Surrogate-model predictions for known or invented materials:

With ML-hybrid DFT (HSE06), we obtain for Cs2KYH6 (P4/mmm, tetragonal) a predicted energy band gap of 3.13 eV.

With ML-DFT (r2SCAN), we obtain for amorphous 50.9Y2O3·24.6La2O3·15.8SiO2·8.8TiO2 (remark: a learned potential made the glass) an energy of formation of -3.47 eV atom⁻¹.

Calculations on Rh(001) on a rhombohedral perovskite-type LaAlO3(10−14) substrate with ML-r2SCAN+rVV10 with HSE06 band edges yield a Φ_Bn of 2.05 eV.

Calculations on the δ-NbN(100)/orthorhombic MoP2(021) interface with ML-r2SCAN+rVV10 (remark: this method failed a lab check) yield a W_sep of 1.93 J m-2.

With ML-DFT (r2SCAN), we obtain for V2Rh5As (P21/m, monoclinic) a plasma energy ħω_p of 2.20 eV.

With ML-r2SCAN with HSE06's shift, we obtain for amorphous Ge31P8Te25Se36 (remark: a learned potential made the glass; this method failed a lab check) a predicted E_g (Tauc) of 0.87 eV.

Calculations on the fcc Au(111)/fcc Ni(100) interface with ML-r2SCAN+rVV10 (remark: this method failed a lab check) yield a W_sep of 3.45 J m-2.

Calculations on Ba2Sc6TiO15 (Cm) with ML-hybrid DFT (HSE06) (remark: without LO-TO splitting) yield a highest-frequency Γ mode without LO–TO splitting of 938 1/cm.